The following values are all machine-learning estimates of the named functional's results, rather than calculations or measurements. Some random noise has been added.

Turning to Pd(111) deposited over 2.2 B atoms per square nanometre on HfO2(101) (tetragonal zirconia structure) (remark: this method failed a lab check: a work of adhesion's change between two substrates), the ML-predicted r2SCAN+rVV10 relaxed separation work amounts to 1.8 J/m².
With ML-predicted r2SCAN+rVV10, the relaxed separation work for the Bi(0001)/Ta-ended aluminium diboride-type TaB2(0001) junction incorporating O at a dose of 2.4e14 cm^-2 (remark: this method has passed no lab check, and failed one on pairs that react) is about 1.48 J/m2.
Within the ML-predicted r2SCAN approximation, the work of separation for TaSi2(11-21) (C40 structure) covered first with a sheet density of 1.3e15 H atoms per cm² and then with CuZn(110) (remark: not checked against measurements) takes the value 1.1 J/m2.
ML-predicted r2SCAN | the Ni(001)/SrO(001) (rock salt structure) interface with C impurities at 1.1e15 cm⁻² (remark: not checked against measurements) | relaxed separation work | 0.5 J/m²
